Estimates, from a fitted model

ML-estimated average volume per atom [Å³ per atom]:
La5Mo2O12 15.04
Pb2S2Zn3 22.6
ClF7Te 16.68
Co8H6O5Zn 8.30
IrLi3N6O12 11.36
Cu2Mg2P4Sr3 21.7
Ge0.8Sn0.2O2 9.99
FeSb5Y3 24.6
AsKSr 33.7
Lu8S 27.4
BC20F14I 13.64
Zn0.91Mg0.04Mn0.03Fe0.04Al1.79Ga0.2O4 9.66
PH7O7F5 10.51
Sr2As2O5 16.44
BiCaO5Ta 13.81
RhSi4 15.06
NaLaP2H2CS7 20.6
AlO8Se2V 12.73
EuNO3 13.26
Pd2Sb2Yb 21.0